All results below come from a machine-learned surrogate that estimates what the named method would give; none is a calculation or measurement. Some random noise has been added.

Within the ML-predicted HSE approximation, the E_bind for neutral pair from neutral constituents (positive if bound) for a P dopant on a Hf site adjacent to a Si dopant on an O site in o-hafnia (#29) takes the value 5.6 eV.
ML-predicted r²SCAN puts the relaxed interfacial work of separation for Au(001) deposited over 0.45 ML of boron on Y2SiO5(-111) (remark: not checked against measurements) at about 0.94 J m⁻².
Entry for the Ru(0001)-on-TaB(111) interface carrying boron at 0.60 monolayer coverage (remark: not checked against measurements): ML-predicted r²SCAN relaxed adhesion energy (work per area to split the interface, minimized over which surface keeps the impurity) = about 4.2 J m⁻².
The ML-predicted r²SCAN+rVV10 data give the relaxed separation work (lower of the values for leaving the impurity on the film or on the substrate) for Tl(0001) on KBr(001) with an amount of magnesium equivalent to 0.92 ML trapped beneath the film (remark: this method failed a lab check: a work of adhesion's change between two substrates) as 0.4 J m⁻².
Modelling Cu(111) bonded to WO3(010) with silicon at a coverage of 1/3 ML in between (remark: this method failed a lab check: a work of adhesion's change between two substrates) with ML-predicted r²SCAN+rVV10, one finds that the relaxed work of separation (cost per unit area of detaching the film, with the impurity on the more favourable face) is 1.2 J m⁻².
With ML-predicted HSE, the binding energy of the complex (positive = bound) for neutral defects for P(N)-S(i) in wurtzite aluminum nitride (P6_3mc) is about 0.55 eV.
With the ML-predicted HSE functional, the binding energy of the complex (neutral pair from neutral constituents, > 0 is attractive) for the scandium-rhenium pair (Sc_Si–Re_Zr) in O4SiZr (I41/amd, no. 141) works out to about 2.4 eV.
Evaluating the interstitial trapping energy for interstitial niobium bound to a complex of one vacancy and four P on adjoining lattice sites in diamond-cubic Ge (Fd-3m) (remark: all defects neutral) with ML-predicted HSE gives 2.68 eV.
The ML-predicted r²SCAN solute segregation energy (energy with the dopant at its preferred interface site less that with it in the semiconductor) for the NiGe (MnP type)/Si(111) heterointerface hosting a single boron interstitial (remark: an idealized interface) is about -3.50 eV.
With exchange and correlation described by ML-predicted r²SCAN, the minimum segregation energy (interface minus semiconductor interior, at the most favourable site) for the Zn_i defect at the Ge(100) face beneath a layer of RhSi (FeSi type) (remark: an idealized interface) is -1.9 eV.
This section concerns Al3Sc(111) on Ta2C(0001) with 11.1 manganese atoms per square nanometre trapped beneath the film (remark: not checked against measurements), whose work of separation after relaxation in ML-predicted r²SCAN is about 3.83 J m⁻².
